Estimates, from a fitted model

For each compound: ML-estimated lattice constant a [angstroms]; ML-estimated Debye characteristic temperature [K]; ML-estimated volume per atom [Å³]
Mg3Al2Sn3O12 (Ia-3d): 10.62 567 10.80
TaAl4Ir2 (P4/ncc): 6.64 383 15.11
Ce3Os3As7 (P63/m): 7.07 261 19.76
MnIn0.6Fe0.4Ni2 (I4/mmm): 5.453 309 13.22
AsH6Ir3 (R32): 6.48 292 8.97
GdAl1.57Si0.43 (I41/amd): 6.64 364 20.7
Zn3Fe2Ge3S12 (Ia-3d): 8.58 318 20.6
Ba13Ge6Sn8As22 (I-42m): 9.18 215 29.5
CoZnCO3F2 (P63/m): 4.862 444 10.59
Cs2Sr (P63/mmc): 7.07 56.5 90.4
NaSr2YTi4O12 (I4/mcm): 5.762 572 11.68
Mn0.04Fe0.96 (Im-3m): 4.406 463 11.94
Ca3Al2TeO9 (P-3c1): 6.74 683 10.77
CdBaSi2N4 (I-4): 5.956 482 13.35
RbLiZn1.96Mg0.04O3 (P42/mnm): 8.56 377 13.33
CeSiBr (P-3m1): 4.079 209 26.0